Estimated by a model fitted to DFT

Crystal & Space group & Case & Functional & Result \\
\hline
C & No. 227 & (Mn_i–P_C) defect complex & surrogate HSE06 hybrid DFT & pairing energy (energy cost of separating the pair) for P_C^{0} + Mn_i^{0} ⇌ (P_C-Mn_i)^{0} 2.43 eV \\
zinc-blende AlAs & F-43m & La on Al's site next to Zr on Al's site & ML-HSE06 hybrid DFT & pairing energy (energy cost of separating the pair) for E_F at midgap 0.09 eV \\
β-Si3N4 & - & (Fe_Si–Al_Si) defect complex & ML-estimated HSE06 hybrid DFT & pairing energy (energy cost of separating the pair) for Al_Si^{-} + Fe_Si^{2-} ⇌ (Al_Si-Fe_Si)^{3-} -1.16 eV \\
quartz-type GeO2 & - & (Te_O–Mg_Ge) defect complex & surrogate HSE06 hybrid DFT & pairing energy (energy cost of separating the pair) for Mg_Ge^{0} + Te_O^{0} ⇌ (Mg_Ge-Te_O)^{0} 3.64 eV \\
cubic BAs & No. 216 & (C_i–P_As) defect complex & ML-estimated HSE06 hybrid DFT & pairing energy (energy cost of separating the pair) for P_As^{0} + C_i^{0} ⇌ (P_As-C_i)^{0} 0.64 eV \\
α-SnO & P4/nmm & F on O's site next to Mg on Sn's site & surrogate HSE06 hybrid DFT & pairing energy (energy cost of separating the pair) for F_O^{+} + Mg_Sn^{0} ⇌ (F_O-Mg_Sn)^{+} 0.22 eV \\
monoclinic HfO2 & No. 14 & (In_Hf–B_Hf) defect complex & ML-predicted HSE06 hybrid DFT & pairing energy (energy cost of separating the pair) for neutral pair from neutral constituents 1.3 eV \\
beta-Ga2O3 & - & (Na_Ga–Al_Ga) defect complex & ML-estimated HSE06 hybrid DFT & pairing energy (energy cost of separating the pair) for neutral pair from neutral constituents 0.1 eV \\
α-quartz SiO2 & P3221 & C on Si's site next to Fe on Si's site & surrogate HSE06 hybrid DFT & pairing energy (energy cost of separating the pair) for E_F at the CBM 0.33 eV \\
InGaZnO4 & P2/m & vacancy of Zn next to interstitial O, an ordered alloy & ML-predicted HSE06 hybrid DFT & pairing energy (energy cost of separating the pair) for V_Zn^{0} + O_i^{0} ⇌ (V_Zn-O_i)^{0} 1.99 eV \\
Ge & - & (Te_Ge–N_Ge) defect complex & ML-HSE06 hybrid DFT & pairing energy (energy cost of separating the pair) for neutral pair from neutral constituents 2.14 eV \\
GaN & - & (N_i–Sc_Ga) defect complex & estimated HSE06 hybrid DFT & pairing energy (energy cost of separating the pair) for E_F at midgap 0.21 eV \\
sinoite (Si2N2O) & - & (La_Si–Hf_Si) defect complex & ML-HSE06 hybrid DFT & pairing energy (energy cost of separating the pair) for Hf_Si^{-} + La_Si^{-} ⇌ (Hf_Si-La_Si)^{2-} -0.18 eV \\
ZnO & - & (Zn_i–Ti_Zn) defect complex & surrogate HSE06 hybrid DFT & pairing energy (energy cost of separating the pair) for E_F at the CBM -0.06 eV \\
AlN & - & (Sc_Al–Fe_Al) defect complex & estimated HSE06 hybrid DFT & pairing energy (energy cost of separating the pair) for Fe_Al^{0} + Sc_Al^{0} ⇌ (Fe_Al-Sc_Al)^{0} 0.05 eV \\
monoclinic ZrO2 & - & (N_i–Mo_Zr) defect complex & surrogate HSE06 hybrid DFT & pairing energy (energy cost of separating the pair) for Mo_Zr^{0} + N_i^{-} ⇌ (Mo_Zr-N_i)^{-} 0.76 eV \\
HfZrO4 & Pc & In on Zr's site next to Na on Hf's site, an ordered alloy & ML-HSE06 hybrid DFT & pairing energy (energy cost of separating the pair) for In_Zr^{-} + Na_Hf^{+} ⇌ (In_Zr-Na_Hf)^{0} 0.78 eV \\
zinc-blende SiC & - & (In_C–Ge_Si) defect complex & ML-HSE06 hybrid DFT & pairing energy (energy cost of separating the pair) for Ge_Si^{0} + In_C^{+} ⇌ (Ge_Si-In_C)^{+} 0.08 eV \\
GaAs & - & (Si_As–Ni_Ga) defect complex & ML-predicted HSE06 hybrid DFT & pairing energy (energy cost of separating the pair) for E_F at the VBM 0.28 eV \\
hexagonal La2O3 & No. 164 & (Sr_La–Be_La) defect complex & ML-estimated HSE06 hybrid DFT & pairing energy (energy cost of separating the pair) for Be_La^{+} + Sr_La^{-} ⇌ (Be_La-Sr_La)^{0} 0.5 eV \\
zircon (ZrSiO4) & - & (S_O–N_O) defect complex & ML-HSE06 hybrid DFT & pairing energy (energy cost of separating the pair) for E_F at midgap 0.05 eV \\
2H-MoS2 & P63/mmc & Hf on Mo's site next to Na on Mo's site & ML-predicted HSE06 hybrid DFT & pairing energy (energy cost of separating the pair) for Hf_Mo^{-} + Na_Mo^{-} ⇌ (Hf_Mo-Na_Mo)^{2-} 0.55 eV \\
cubic Sc2O3 & No. 206 & (Zn_Sc–Nb_Sc) defect complex & ML-estimated HSE06 hybrid DFT & pairing energy (energy cost of separating the pair) for neutral pair from neutral constituents 3.71 eV \\
2H-WSe2 & - & (Nb_W–Ga_W) defect complex & ML-estimated HSE06 hybrid DFT & pairing energy (energy cost of separating the pair) for Ga_W^{2-} + Nb_W^{-} ⇌ (Ga_W-Nb_W)^{3-} -0.89 eV \\